Estimates, from a fitted model

- Ba₂Tb₆Ga₄O₁₇: ML-estimated modulus of compression ~ 140 gigapascals

The ML-estimated bandgap of Cs₃CeHo₂S₆ at room temperature is 3.09 eV.

For Zr₃Cu₄: ML-estimated hardness ≈ 5.5 GPa

TbGdO3 (ML-estimated energy gap: 4.87 electron volts)

Q: What is the ML-estimated band gap of Pb₀.₃₆₈Ba₀.₀₃₂Ca₀.₃Sr₀.₃MoO₄?
A: 4.07 eV.

Specification: ML-estimated lattice constant a of K4O2Ni7 (R-3m), 5.39 Å

Q: What is the ML-estimated stiffness coefficient C33 of HoRuAsO?
A: 185 GPa.

One useful number: MoFe(BiO₃)₂ has an ML-estimated band gap of 0.11 eV.

As discussed, the ML-estimated formation enthalpy per atom of Ni3As2 is -0.37 eV/atom.

The ML-estimated Young's modulus of Hf₂Sn is 160 GPa (room temperature).

Mg3Ge2O7 sample notes — ML-estimated static dielectric constant should be 7.7.

The room-temperature ML-estimated bulk modulus B of SRh₃ is 240 GPa.

TiPb₀.₉₄Ca₀.₀₆O₃ has an ML-estimated band gap of approximately 3.65 eV.

Thanks — so SrSi₄H₁₂O₃ has an ML-estimated melting point of 530 kelvin, right?

Inset: Ca10Mg2Zn3P10; ML-estimated formation enthalpy = -1.13 eV/atom.

Furthermore, Li₄Y₃Zr₂P₃O₁₈ exhibits an ML-estimated total thermal conductivity of 26.2 W/(m K).